Machine-learning estimates, not calculations

Calculations on lithiophosphate-type Li3PO4 (010) covered by Mo (110) with ML-predicted r²SCAN+rVV10 (remark: this method failed a lab check: a work of adhesion's change between two substrates) yield a work of separation of 0.73 J/m².
With ML-predicted r²SCAN+rVV10, we obtain for Ru(0001) on CoSi2(111) (fluorite structure) (remark: this method has passed no lab check, and failed one on pairs that react) a work of separation of 4.6 J/m².
Calculations on an α-GaGeTe (0001)/tetragonal SnF4 (001) junction with ML-predicted r²SCAN+rVV10 yield a work of separation of 0.21 J/m².
Calculations on a bcc Cr (110)/cubic NbRuSb (100) junction with ML-predicted r²SCAN+rVV10 (remark: this method failed a lab check: work of separation) yield a work of separation of 2.77 J/m².
With ML-predicted r²SCAN+rVV10, we obtain for an A-type Nd2O3 (0001)/tetragonal ZnCN2 (110) junction a work of separation of 0.93 J/m².
With ML-predicted r²SCAN+rVV10, we obtain for MnP-type NiSi (011) covered by Pd (001) (remark: this method has passed no lab check, and failed one on pairs that react) a work of separation of 4.28 J/m².
Calculations on a hexagonal Hf3Al3C5 (0001)/TiSi2 (001) (Cmcm) junction with ML-predicted r²SCAN+rVV10 yield a work of separation of 2.63 J/m².
Calculations on a cubic MgAg (100)/trigonal Pr2O2S (01-11) junction with ML-predicted r²SCAN+rVV10 (remark: this method failed a lab check: work of separation) yield a work of separation of 0.79 J/m².